Calculated results with some random noise added

approximate HSE06 run on Ge (space group Fd-3m), tantalum migration by the interstitial mechanism, diamond-cubic, charge +1, unpaired electrons: 2 finished: activation energy for migration (in all three dimensions) = 1 eV
approximate r2SCAN run on zinc-blende GaSb, -2 state of the Hf_Ga–V_Ga complex (remark: At the lowest form or the saddle a carrier is only weakly bound, and spreads over much of the supercell) finished: migration enthalpy (in all three dimensions) = 1.57 eV
approximate r2SCAN run on ZrO2, interstitial W atoms carrying total charge +6, monoclinic (remark: r2SCAN's barrier changed by -0.81 eV from the smaller supercell to the larger, so it may not be converged in the cell's size; The r2SCAN search in 96 sites also met a path whose top is at only about 2.0 eV) finished: migration barrier (along [1 0 1]) = 2.28 eV
approximate r2SCAN run on 4H-SiC, substitutional B on the C sublattice diffusing with a C vacancy with charge +1 finished: activation energy for migration (within the (0 0 1) plane) = 5.52 eV
approximate r2SCAN run on InP (space group F-43m), interstitial Zr diffusion, zinc-blende, charge +4 finished: diffusion barrier (in all three dimensions) = 2.15 eV
approximate r2SCAN run on AlN (space group P63mc), Al-site Mg with an adjacent Al vacancy in charge state -4, wurtzite (remark: The guest and the vacancy have formal charges of one sign, so they may repel, and be kept together only by the definition) finished: diffusion barrier (within the (0 0 1) plane) = 2.45 eV
approximate r2SCAN run on AlAs, Ca atom at an interstitial site in charge state +2, zinc-blende finished: hopping barrier for long-range diffusion (in all three dimensions) = 1.06 eV
approximate HSE06 run on SrTiO3 (space group I4/mcm), S interstitial in the +2 charge state, tetragonal finished: diffusion barrier (in all three dimensions) = 1.4 eV
approximate HSE06 run on SiGe (space group F-43m), interstitial Pd in the 0 charge state, ordered zinc-blende finished: diffusion barrier (in all three dimensions) = 0.06 eV
approximate HSE06 run on Y2O3 (space group Ia-3), F_O-V_O pair in the +3 charge state, bixbyite (remark: The guest and the vacancy have formal charges of one sign, so they may repel, and be kept together only by the definition) finished: activation energy for migration (in all three dimensions) = 1.36 eV
approximate r2SCAN run on wurtzite BeO, Li_Be–V_Be complex in charge state -3 (remark: The guest and the vacancy have formal charges of one sign, so they may repel, and be kept together only by the definition) finished: migration barrier (within the (0 0 1) plane) = 2.15 eV
approximate r2SCAN run on SnO (space group P4/nmm), Sb on interstitial sites in charge state -1, tetragonal finished: activation energy for migration (within the (0 0 1) plane) = 0.84 eV
approximate r2SCAN run on GaAs (space group F-43m), Sn interstitial in charge state 0, zinc-blende (remark: The lowest form's or the saddle's largest moves, in the smaller cell and then in HSE06, add up to over 0.8 Å, so HSE06's value is less sure) finished: migration barrier (in all three dimensions) = 0.42 eV
approximate HSE06 run on GaN, +3 state of interstitial B atoms, wurtzite finished: migration barrier (within the (0 0 1) plane) = 1.62 eV
approximate r2SCAN run on SnO2, Br in interstitial configuration with charge +1, rutile finished: migration energy (along [0 0 1]) = 0.11 eV